All results below come from a machine-learned surrogate that estimates what the named method would give; none is a calculation or measurement. Some random noise has been added.

Property: E_bind (energy released on pairing) for neutral defects; system: W on Ga's site next to interstitial Co in zinc-blende GaAs (F-43m); ML-estimated HSE06 value: 1.1 eV.
With ML-estimated r2SCAN, the segregation energy (negative when the best interface site is more stable than a site inside the semiconductor) for an extra N atom between lattice sites sitting between the Rh film and the Ge (110) surface (remark: an idealized interface) is about -1.3 eV.
With ML-estimated HSE06, the pairing energy (positive = bound) for neutral pair from neutral constituents for a vacancy–ruthenium defect pair (V_In–Ru_In) in indium phosphide (InP) is about 0.3 eV.
Going by ML-estimated HSE06, the pair binding energy for neutral defects (positive = bound) for F on O's site next to interstitial Ag in ZrSiO4 (I41/amd) should be about 0.2 eV.
For the carbon-palladium pair (C_N–Pd_i) in h-BN (P63/mmc, hexagonal), the binding energy (positive if they attract) (between neutral defects) at the ML-estimated HSE06 level of theory is 4.1 eV.
For a single N interstitial at the interface of Pb on Si (111) (remark: an idealized interface), the interface segregation energy (referenced to the dopant inside the semiconductor, negative if the best interface site attracts it) at the ML-estimated r2SCAN level of theory is about -0.4 eV.
Density functional theory with ML-estimated HSE06 puts the total neutral-cluster binding energy for a single Bi2Mg2V defect in diamond cubic Si (Fd-3m) at about 6.90 eV.
Note that the ML-estimated HSE06 association energy (neutral defects, positive = bound) for an arsenic-on-oxygen substitution neighboring fluorine in an interstitial position in quartz (SiO2) (P3_221, No. 154) is about 2.1 eV.
Estimated minimum segregation energy (interface minus semiconductor interior, at the most favourable site) for In substituting for Si placed at the Ga-on-Si (110) interface (remark: an idealized interface) (ML-estimated r2SCAN): about -0.7 eV.
Applied to the tantalum interstitial next to germanium-site rhenium in zincblende SiGe (F-43m, an ordered alloy), ML-estimated HSE06 gives the binding energy (positive if they attract) (between neutral defects) as 1.9 eV.
Within the ML-estimated HSE06 approximation, the binding energy (> 0 is attractive) for neutral pair from neutral constituents for the complex formed by a Fe-on-Ce substitution and interstitial N in ceria (CeO$_2$) takes the value 2.6 eV.
ML-estimated r2SCAN puts the relaxed film-substrate work of separation for the W (110)/Ti₂N (111) stack with O at a dose of 5.2e14 cm^-2 between the layers (remark: not checked against measurements) at 1.32 J m-2.
Note that the ML-estimated r2SCAN+rVV10 impurity-modified work of separation for NbSi₂ (11-21) covered first with 12.9 O atoms per square nanometre and then with Ag (001) (remark: this method has passed no lab check, and failed one on pairs that react) is about 0.7 J m-2.
Property: relaxed work of separation (cost per unit area of detaching the film, with the impurity on the more favourable face); system: Au (111) on YVO₄ (100) with 1 ML of S where the two meet (remark: not checked against measurements); ML-estimated r2SCAN value: 0.08 J m-2.
As for Pt at an interstitial site at the Ge (110) face beneath a layer of TaGe₂ (CrSi2 type) (remark: an idealized interface), the interface segregation energy with ML-estimated r2SCAN comes out at -1.8 eV.
